According to ML-r2SCAN+rVV10, CdGeAsP (I2<sub>1</sub>2<sub>1</sub>2<sub>1</sub>) has an isotopically pure average lattice thermal conductivity at 300 K (r2SCAN, BTE) of 8.5 W/(m·K). According to ML-r²SCAN, Mg2AsN3 (Cmc21) (at 300 K) has a k<sub>L</sub> (no isotope scattering) of 43 W/(m·K). According to ML-r²SCAN, orthorhombic YInO<sub>3</sub> has an isotopically pure average lattice thermal conductivity at 300 K (r2SCAN, BTE) of 2.30 W/(m·K). At the ML-r²SCAN level, Yb3EuO4F4 (Pm) shows an isotopically pure average lattice thermal conductivity at 300 K (r2SCAN, BTE) of 4.9 W/(m·K). According to ML-r²SCAN, Zn<sub>2</sub>TiO<sub>4</sub> (C2) (300 K) has a k<sub>L</sub> (no isotope scattering) of 6.6 W/(m·K). At the ML-r²SCAN level, Li<sub>4</sub>Gd<sub>2</sub>O<sub>5</sub> (Cmmm) shows an isotopically pure average lattice thermal conductivity at 300 K (r2SCAN, BTE) of 3.9 W/(m·K). According to ML-r²SCAN, Zr<sub>2</sub>TiO<sub>6</sub> (I4<sub>1</sub>/amd) has an isotopically pure average lattice thermal conductivity at 300 K (r2SCAN, BTE) of 6.1 W/(m·K). According to ML-r2SCAN+D4, Sr3Ga2O6 (R3) (temperature: 300) has an isotopically pure average lattice thermal conductivity at 300 K (r2SCAN, BTE) of 1.34 W/(m·K). At the ML-r²SCAN level, Zr<sub>2</sub>(CN<sub>2</sub>)N<sub>2</sub> (P-3m1) (300 K) shows a k<sub>L</sub> (no isotope scattering) of 4.3 W/(m·K). At the ML-r2SCAN+rVV10 level, Cs<sub>2</sub>Hg<sub>2</sub>CdTe<sub>3</sub>S (C2/m) (300 K) shows a k<sub>L</sub> (no isotope scattering) of 0.302 W/(m·K). According to ML-r²SCAN, Na6Zn3Ge3Te8S4 (I-4) has an isotopically pure average lattice thermal conductivity at 300 K (r2SCAN, BTE) of 0.43 W/(m·K). According to ML-r2SCAN+rVV10, MgTaSnCN<sub>5</sub> (P-1) has an isotopically pure average lattice thermal conductivity at 300 K (r2SCAN, BTE) of 5.2 W/(m·K). According to ML-r²SCAN, Cu<sub>2</sub>CdGeSe<sub>3</sub>S (Cm) (300 K) has a k<sub>L</sub> (no isotope scattering) of 3.9 W/(m·K). At the ML-r2SCAN+rVV10 level, ZnGaCN<sub>3</sub> (Cc) shows an isotopically pure average lattice thermal conductivity at 300 K (r2SCAN, BTE) of 19.2 W/(m·K). According to ML-r²SCAN, InGa3P4 (Cc) (temperature: 300) has an isotopically pure average lattice thermal conductivity at 300 K (r2SCAN, BTE) of 49 W/(m·K). According to ML-r2SCAN+rVV10, SrGaS<sub>3</sub> (P2<sub>1</sub>/c) (300 K) has a k<sub>L</sub> (no isotope scattering) of 1.42 W/(m·K). According to ML-r2SCAN+rVV10, DyAgSe2 (I41md) (at 300 K) has a k<sub>L</sub> (no isotope scattering) of 1.04 W/(m·K). According to ML-r²SCAN, ScAl<sub>15</sub>Si<sub>8</sub>Se<sub>8</sub> (C2) (300 K) has a k<sub>L</sub> (no isotope scattering) of 12.2 W/(m·K). At the ML-r2SCAN+rVV10 level, CsCuPS3 (P21/c) shows an isotopically pure average lattice thermal conductivity at 300 K (r2SCAN, BTE) of 0.56 W/(m·K). At the ML-r2SCAN+rVV10 level, KNaBeBr<sub>4</sub> (P2<sub>1</sub>/m) (300 K) shows a k<sub>L</sub> (no isotope scattering) of 0.50 W/(m·K). At the ML-r2SCAN+rVV10 level, Ba<sub>3</sub>InP<sub>3</sub> (Cmce) (temperature: 300) shows an isotopically pure average lattice thermal conductivity at 300 K (r2SCAN, BTE) of 1.25 W/(m·K). At the ML-r2SCAN+rVV10 level, Cd<sub>2</sub>AsI (C2/m) shows an isotopically pure average lattice thermal conductivity at 300 K (r2SCAN, BTE) of 0.56 W/(m·K). At the ML-r2SCAN+U level, Ba<sub>2</sub>La<sub>2</sub>CoW<sub>2</sub>O<sub>12</sub> (R-3m) (300 K) shows a k<sub>L</sub> (no isotope scattering) of 2.43 W/(m·K). At the ML-r2SCAN+rVV10 level, PtSnSe<sub>4</sub> (P2/m) (300 K) shows a k<sub>L</sub> (no isotope scattering) of 15.1 W/(m·K).